# Machine-learning estimates for possibly hypothetical materials

According to ML-r2SCAN+rVV10, CoVO₄ [Cc] has an E-modulus of 204 GPa.